Calculated results with some random noise added

We ran approximate HSE06 on the Ge vacancy beside substitutional As on the Ge sublattice in rutile GeO2 in P42/mnm (remark: the host may rearrange around As_Ge–v_Ge(0); As_Ge–v_Ge can rearrange into a lower defect; the host may rearrange around v_Ge(-1); v_Ge can rearrange into a lower defect) and found that its pair binding energy (As_Ge(+1) + v_Ge(-1) → As_Ge–v_Ge(0)) is 1.39 eV.
We ran approximate HSE06 on an Y_Ti substitution next to a vacant oxygen site in anatase TiO2 (remark: Y_Ti–v_O(+1) is lower with its parts further apart) and found that its ε(+2/+1) above the valence band maximum is 0.84 eV.